La₃AgGeS₇ (space group P1̄), N-on-S substitution / ML-r²SCAN with HSE06 band edges (remark: further charges may be stable) / (0/-) defect level above the top of the valence band 0.56 eV
Lu2Zr2FeB3O13 (space group Pm) / ML-r2SCAN / direction-averaged coefficient of linear thermal expansion (CLTE) at room temperature 5.1 10⁻⁶/K
KTeCAs (space group Pnma) / ML-r²SCAN+rVV10 (remark: without LO-TO splitting) / highest Γ-point phonon frequency 1422 1/cm
Mg₃MnF₈ (space group Ima2) / ML-r²SCAN+U / B_0 95 GPa
KNaPdF₆ (space group Pnma) / ML-r2SCAN / shear modulus G 14.6 GPa
Be6GaCoB29 (space group Pmma) / ML-r2SCAN / shear modulus G 173 GPa
1L-GaSe supported on W(110) / ML-r²SCAN+rVV10 / unrelaxed separation energy per unit area 1.78 J m-2
LiLaH₂O (space group Pnma) / ML-r²SCAN, without spin-orbit coupling, over all directions / m_e* 1.11 m₀
CaPtSi (space group P2₁3) / ML-r2SCAN / plasma frequency 3.02 eV
Sc4GeTe3 (space group I4/mmm), (001) surface / ML-r2SCAN / surface energy γ 0.43 J m-2
Cu₃Bi (space group P6₃/mmc) / ML-r²SCAN+rVV10 / predicted E_g 0.00 eV
a-Si₀.₅Mg₀.₂₅Y₀.₂₅OxNy (N/(N+O) = 0.28) / ML-HSE06 (remark: a learned potential made the glass) / predicted band gap E_g including band-tail states 4.40 eV
amorphous SiO₂/HfO₂ gate stack with 75% Tl–25% Ti oxide dipole layer / ML-r2SCAN (remark: a learned potential made the glass; this method failed a lab check; the HfO2 is largely crystalline) / threshold voltage shift -0.995 V
Ni₉Ga₂Te (space group P4/mmm), (212) facet / ML-r2SCAN / surface energy γ 1.64 J m-2
Ge (germanium) (space group P6₃/mmc), Zn in an interstitial position, in the growth that favours it most / ML-r²SCAN with HSE06 band edges (remark: further charges may be stable) / defect formation energy with E_F halfway between the VBM and CBM 2.62 eV
a-Al₂O₃-SiO₂-TiO₂ (36.4 mol% SiO₂ and 12.1 mol% TiO₂, balance Al₂O₃) / ML-r²SCAN with HSE06's shift (remark: a learned potential made the glass; this method failed a lab check) / predicted optical gap E_opt from Tauc extrapolation 4.38 eV
amorphous Al₂O₃-doped MgO (18.3 mol% Al₂O₃) / ML-r2SCAN (remark: a learned potential made the glass) / predicted band gap E_g including band-tail states 3.49 eV
1L-ZrNCl supported on Re(0001) / ML-r²SCAN+rVV10 / unrelaxed separation energy per unit area 0.45 J m-2
Er₂MgIr₂ (space group Immm) / ML-r2SCAN / shear modulus G 39.7 GPa
Cu₂NiS₃ (space group Imm2) / ML-r2SCAN / plasma frequency 3.29 eV
CaO₂(001) with a La₂SiO₅(010) overlayer / ML-r²SCAN+rVV10 with HSE06 band edges / band offset VBM(La₂SiO₅) − VBM(CaO₂) -0.29 eV
TaIn₃Al₈Sb₁₂ (space group P1), (11̄1) facet / ML-r2SCAN / surface energy γ 0.61 J m-2
Zr₁₂Mn₂CuRh₃ (space group P4/mmm) / ML-r2SCAN / E_form -0.29 eV atom⁻¹
LaMoGaC (space group P3̄m1) / ML-r2SCAN / predicted E_g 0.00 eV
Dy2Ru2O7 (space group Fd-3m) / ML-PBEsol+U / optical dielectric constant 7.33
1L-MoSi₂N₄ supported on Sb(011̄2) / ML-r²SCAN+rVV10 / unrelaxed separation energy per unit area 0.31 J m-2
NbRuRhGe (space group I-4m2), (111) surface / ML-r2SCAN / E_vac − E_F 4.54 eV
Pd₁₃Ge₂ (space group P1̄), (211̄) facet / ML-RPBE / adsorption energy of atomic nitrogen at the GGA-RPBE level 0.77 eV
TlBa₄Ti₂Ta₃O₁₆ (space group P4/mmm), (221) facet, from the bulk band edges / ML-r²SCAN+rVV10 / ionisation energy 5.32 eV
Sr₃Bi (space group P6₃/mmc), (101̄1) facet / ML-r2SCAN / surface energy γ 0.43 J m-2
RbCdSb (space group P4/nmm) / ML-r²SCAN+rVV10 / effective mass of a hole (m*_h) 0.45 m₀
ErAl₂Ge₂ (space group P3̄m1) / ML-r2SCAN / shear modulus G 40.4 GPa